Calculated results with some random noise added

Calculations on silicon at the zirconium position paired with nitrogen at the oxygen position (Si_Zr–N_O) in monoclinic zirconia with approximate HSE yield a binding energy (positive if they attract) (N_O(+2) + Si_Zr(0) → N_O–Si_Zr(+2)) of 1.86 eV. Calculations on the sodium interstitial paired with aluminum at the silicon position (Naᵢ–Al_Si) in alpha-quartz silica with approximate HSE (remark: the host may rearrange around Al_Si–Na_i(-2); some electrons of Al_Si–Na_i(-2) may be the host's own) yield a transition level above valence band (0/-2) of 6.65 eV. With approximate HSE, we obtain for nitrogen at the oxygen position paired with fluorine at the oxygen position (N_O–F_O) in bixbyite indium oxide a binding energy (positive if they attract) (F_O(+1) + N_O(+1) → F_O–N_O(+2)) of -0.22 eV. With approximate HSE, we obtain for P on Si's site next to a vacancy of Si in 4H-SiC (P63mc) (remark: P_Si–v_Si can rearrange into a lower defect; v_Si can rearrange into a lower defect) a binding energy (positive if they attract) (P_Si(+1) + v_Si(-3) → P_Si–v_Si(-2)) of 1.67 eV. Calculations on nitrogen at the oxygen position paired with aluminum at the hafnium position (N_O–Al_Hf) in hafnium oxide (HfO₂) (No. 29) with approximate HSE (remark: Al_Hf–N_O(+4) has rearranged away from the named sites; the host may rearrange around N_O(+5); N_O(+5) may not be converged) yield a binding energy (positive if they attract) (Al_Hf(-1) + N_O(+5) → Al_Hf–N_O(+4)) of 3.27 eV. With approximate HSE, we obtain for Ga on Hf's site next to N on O's site in HfZrO4 (Pc) (an ordered alloy) a binding energy (positive if they attract) (Ga_Hf(-1) + N_O(+2) → Ga_Hf–N_O(+1)) of 1.88 eV. With approximate HSE, we obtain for indium at the gallium position paired with antisite arsenic on the gallium sublattice (In_Ga–As_Ga) in gallium arsenide (GaAs) a transition level above valence band (+1/0) of 0.84 eV. With approximate HSE, we obtain for Ti on Al's site next to interstitial H in alpha-Al2O3 (R-3c) a binding energy (positive if they attract) (Fermi level at the valence band's top) of -0.1 eV. With approximate HSE, we obtain for interstitial H next to interstitial O in cubic Y2O3 (Ia-3) a transition level above valence band (+1/-1) of 1.09 eV. Calculations on Li on Zn's site next to N on Se's site in zinc-blende ZnSe (F-43m) with approximate HSE (remark: the host may rearrange around Li_Zn–N_Se(+1)) yield a transition level above valence band (+1/-1) of -0.01 eV. With approximate HSE, we obtain for zinc at the aluminum position paired with oxygen at the nitrogen position (Zn_Al–O_N) in aluminum nitride (AlN) a transition level above valence band (+1/0) of 0.35 eV. With approximate HSE, we obtain for platinum at a substitutional site paired with indium at a substitutional site (Pt_Si–In_Si) in silicon (Si) a binding energy (positive if they attract) (between neutral defects) of 1.45 eV. Calculations on chlorine at the oxygen position paired with chlorine at the oxygen position (Cl_O–Cl_O) in cuprous oxide (Cu₂O) (No. 224) with approximate HSE (remark: the host may rearrange around Cl_O(-1)) yield a binding energy (positive if they attract) (Cl_O(-1) + Cl_O(0) → Cl_O–Cl_O(-1)) of 1.73 eV. With approximate HSE, we obtain for C on B's site next to a vacancy of B in BN (F-43m) a binding energy (positive if they attract) (between neutral defects) of 4.46 eV. With approximate HSE, we obtain for interstitial gallium paired with manganese at the gallium position (Gaᵢ–Mn_Ga) in gallium nitride (GaN) (remark: Mn_Ga–Ga_i(+2) has rearranged away from the named sites; Mn_Ga–Ga_i(+1) has rearranged away from the named sites) a transition level above valence band (+2/+1) of 2.69 eV. With approximate HSE, we obtain for Sn on Ga's site next to Ti on Ga's site in β-Ga2O3 (C2/m) a binding energy (positive if they attract) (Sn_Ga(+1) + Ti_Ga(+1) → Sn_Ga–Ti_Ga(+2)) of 0.03 eV. Calculations on a vacancy on the molybdenum sublattice paired with selenium at the sulfur position (V_Mo–Se_S) in 2H-molybdenum disulfide (No. 194) with approximate HSE yield a transition level above valence band (0/-1) of 0.18 eV. With approximate HSE, we obtain for migration of the molybdenum interstitial in germanium (Ge) (neutral) (remark: At the highest saddle the closed shell isn't the lowest electronic state; If the spin changes on the way, to 2 unpaired electrons, the barrier in r2SCAN in the smaller cell could be as low as 0.80 eV; If the spin changes on the way, to 4 unpaired electrons, the barrier in r2SCAN could be as low as 0.80 eV; If the spin changes on the way, to 4 unpaired electrons, the barrier in HSE06 could be as low as 0.87 eV) a migration barrier (in all three dimensions) of 1.69 eV. Calculations on a vacancy on the oxygen sublattice paired with zirconium at the scandium position (V_O–Zr_Sc) in cubic scandium oxide with approximate HSE yield a transition level above valence band (+2/+1) of 3.88 eV. With approximate r²SCAN, we obtain for vacancy-assisted diffusion of substitutional sulfur on oxygen sites in zircon-type hafnium silicate (No. 141) (neutral) (remark: At the highest saddle the closed shell isn't the lowest electronic state) a migration barrier (in all three dimensions) of 4.27 eV. With approximate HSE, we obtain for a vacancy on the oxygen sublattice paired with fluorine at the oxygen position (V_O–F_O) in hexagonal lanthanum oxide a transition level above valence band (-2/-3) of 4.71 eV.